Properties predicted by machine learning for real and hypothetical materials

We ran ML-r2SCAN+U on PbZnMnF$_{6}$ in P$\bar{3}$1c, trigonal (remark: without LO-TO splitting) and found that its highest-frequency Γ mode without LO–TO splitting is 441 cm⁻¹.